Surrogate-model predictions

tetragonal CaO$_{2}$ (001) with a tetragonal CoPt (101) overlayer / ML-estimated r²SCAN+rVV10 (remark: this method failed a lab check: work of separation) / work of separation 3.29 J/m²
hexagonal LaZn$_{5}$ (10$\bar{1}$0) with a tetragonal W$_{2}$B (001) overlayer / ML-estimated r²SCAN+rVV10 / work of separation 3.53 J/m²
cubic GeTe (100) with a cubic Nb$_{3}$Sn (100) overlayer / ML-estimated r²SCAN+rVV10 (remark: this method failed a lab check: work of separation) / work of separation 2.41 J/m²
P3121 GeO2(10-10) on Cmc21 Si2N2O(100) / ML-estimated r²SCAN+rVV10 / work of separation 4.79 J/m²
tetragonal ZnGeP$_{2}$ (100) with a cubic FeS$_{2}$ (100) overlayer / ML-estimated r²SCAN+rVV10 / work of separation 1.18 J/m²
cubic CdF$_{2}$ (111) with a wurtzite-stannite Cu$_{2}$MgSiSe$_{4}$ (010) overlayer / ML-estimated r²SCAN+rVV10 / work of separation 0.5 J/m²
hexagonal Si$_{3}$N$_{4}$ (10$\bar{1}$0) with a monoclinic LaTaO$_{4}$ (001) overlayer / ML-estimated r²SCAN+rVV10 / work of separation 2.14 J/m²
bcc Cs (100) with a tetragonal CuAl$_{2}$ (211) overlayer / ML-estimated r²SCAN+rVV10 / work of separation 0.93 J/m²
tetragonal TaAs (001) with a cubic CoAl (100) overlayer / ML-estimated r²SCAN+rVV10 / work of separation 5.77 J/m²
P6/mmm CoSn(0001) on P6322 Ni3N(0001) / ML-estimated r²SCAN+rVV10 / work of separation 4.45 J/m²
P6/mmm LaZn5(10-10) on P4/mmm MnPd(110) / ML-estimated r²SCAN+rVV10 / work of separation 2.91 J/m²
Fm-3m HoS(100) on Fm-3m LaN(100) / ML-estimated r²SCAN+rVV10 (remark: this method failed a lab check: work of separation) / work of separation 1.85 J/m²
cubic In$_{2}$O$_{3}$ (110) with an orthorhombic YAlO$_{3}$ (100) overlayer / ML-estimated r²SCAN+rVV10 / work of separation 1.99 J/m²
AlB2-type YSi$_{2}$ (10$\bar{1}$1) with a hcp Er (10$\bar{1}$0) overlayer / ML-estimated r²SCAN+rVV10 / work of separation 2.56 J/m²
cubic Fe (110) with an AlB2-type YSi$_{2}$ (11$\bar{2}$0) overlayer / ML-estimated r²SCAN+rVV10 / work of separation 3.21 J/m²
tetragonal CdGeAs$_{2}$ (110) with a hexagonal TaS$_{2}$ (0001) overlayer / ML-estimated r²SCAN+rVV10 (remark: this method failed a lab check: work of separation) / work of separation 0.34 J/m²